Estimated by a model fitted to DFT

a fcc Ag(100)/cubic Fe(111) stack was studied in surrogate r2SCAN+rVV10, where its separation work equals 2.38 J m-2.
Within surrogate r2SCAN+rVV10, a cubic SrHg(111)/tetragonal CdAs₂(110) stack (remark: this method failed a lab check: work of separation) is found to have a separation work of 1.5 J m-2.
a cubic Mo₃Ga(111)/cubic ThN(111) stack was studied in surrogate r2SCAN+rVV10, where its separation work equals 3.81 J m-2.
a bcc Na(100)/tetragonal SrS₂(112) stack was studied in surrogate r2SCAN+rVV10 (remark: this method failed a lab check: work of separation), where its separation work equals 1.41 J m-2.